Within ML-r2SCAN, TaGaCd2N4 [I-4] is found to have a conduction-band effective mass along c of 0.32 mₑ.
Tl2Ta2O3F6 [P212121] was studied in ML-r2SCAN, where its conduction-band effective mass along c equals 6.9 mₑ.